Machine-learning estimates for materials that may not exist (not simulated directly).

Formula, Symmetry, Theory, Result
La2Hf5In6BiAu3, "P-4, No. 81", ML-r2SCAN meta-GGA, plasma frequency 1.58 eV
ThSc2Se3, "P-3m1, No. 164", ML-r2SCAN+rVV10, plasma frequency 4.87 eV
YAg2Au4Al, "P3m1, No. 156", ML-r2SCAN meta-GGA, plasma frequency 5.31 eV
Sc5Rh4La, P4/mmm, ML-r2SCAN meta-GGA, plasma frequency 3.44 eV
Nb4S5, "R3m, No. 160", ML-r2SCAN meta-GGA, plasma frequency 1.59 eV
CrMnIrSi, "P3m1, No. 156", ML-r2SCAN meta-GGA, plasma frequency 2.32 eV
SrLaTh4C4, I4/mmm, ML-r2SCAN meta-GGA, plasma energy in r2SCAN 2.87 eV
TbRh3B, "Pm-3m, No. 221", ML-r2SCAN meta-GGA, plasma frequency 3.62 eV
MoRhPt4, "P4/nmm, No. 129", ML-r2SCAN meta-GGA, plasma frequency 5.47 eV
Sc12Fe3Sn4RhAu2, "R3, No. 146", ML-r2SCAN meta-GGA, plasma frequency 1.55 eV
W3Os, "Pm-3n, No. 223", "ML-r2SCAN, from the Fermi surface", mean plasma frequency 4.62 eV
CaLaNi2Bi, "Im-3m, No. 229", ML-r2SCAN meta-GGA, plasma frequency 3.00 eV
TaCuAu, "Ama2, No. 40", ML-r2SCAN meta-GGA, plasma frequency 3.83 eV
Sr6Cu2Ni3Pt9, "R-3, No. 148", ML-r2SCAN meta-GGA, plasma frequency 2.32 eV
Pd5IrAs, "P4/mmm, No. 123", ML-r2SCAN meta-GGA, plasma frequency 4.20 eV
SrAg3Al2, "Cmcm, No. 63", ML-r2SCAN meta-GGA, plasma frequency 3.72 eV